Estimates for ideal, clean interfaces

According to ML-predicted r2SCAN+rVV10, monoclinic Al2O3(100) with a rock-salt KH(110) overlayer has an interfacial work of separation of 0.8 J m-2.
According to ML-predicted r2SCAN+rVV10, Fm-3m CeO2(111) on Fd-3m Y2Ti2O7(110) has an interfacial work of separation of 0.9 J m-2.
At the ML-predicted r2SCAN+rVV10 level, cubic ZnSe(110) with an orthorhombic RuB2(110) overlayer (remark: this method failed a lab check: work of separation) shows an interfacial work of separation of 1.3 J m-2.
According to ML-predicted r2SCAN+rVV10, Fd-3m Bi2Sn2O7(110) on Pm-3m Na3OCl(110) has an interfacial work of separation of 1.1 J m-2.
At the ML-predicted r2SCAN+rVV10 level, cubic BaSnO3(110) with a rhombohedral BaSiF6(11-20) overlayer shows an interfacial work of separation of 0.6 J m-2.
According to ML-predicted r2SCAN+rVV10, tetragonal K2MgH4(001) with a tetragonal ZnSnP2(100) overlayer has an interfacial work of separation of 0.3 J m-2.
According to ML-predicted r2SCAN+rVV10, Cmcm Hf3AlN(021) on R-3m NaScO2(0001) (remark: this method failed a lab check: work of separation) has an interfacial work of separation of 0.7 J m-2.
According to ML-predicted r2SCAN+rVV10, orthorhombic BaTiO3(100) with a cubic CoAl(110) overlayer (remark: this method failed a lab check: work of separation) has an interfacial work of separation of 2 J m-2.
According to ML-predicted r2SCAN+rVV10, tetragonal CuGaSe2(101) with a delafossite PtCoO2(01-12) overlayer (remark: this method failed a lab check: work of separation) has an interfacial work of separation of 1.2 J m-2.
At the ML-predicted r2SCAN+rVV10 level, B2 TiTc(111) with a tetragonal MoSi2(001) overlayer shows an interfacial work of separation of 5.3 J m-2.
At the ML-predicted r2SCAN+rVV10 level, hexagonal Tm(10-10) with a cubic LaS(100) overlayer shows an interfacial work of separation of 1.4 J m-2.
According to ML-predicted r2SCAN+rVV10, monoclinic LaTaO4(100) with a tetragonal Sn(100) overlayer (remark: this method failed a lab check: work of separation) has an interfacial work of separation of 0.5 J m-2.
At the ML-predicted r2SCAN+rVV10 level, tetragonal SrAu2O4(100) with an orthorhombic Nb2C(100) overlayer (remark: this method failed a lab check: work of separation) shows an interfacial work of separation of 5.1 J m-2.
According to ML-predicted r2SCAN+rVV10, rock-salt MgO(100) with a cubic ZrRu(100) overlayer (remark: this method failed a lab check: work of separation) has an interfacial work of separation of 1.4 J m-2.
According to ML-predicted r2SCAN+rVV10, cubic RbBr(100) with an orthorhombic Ca2Sn(100) overlayer has an interfacial work of separation of 0.6 J m-2.
According to ML-predicted r2SCAN+rVV10, an Y(0001)/Mo-ended Mo3Si(110) stack (remark: this method has passed no lab check, and failed one on pairs that react) has an interfacial work of separation of 3.5 J m-2.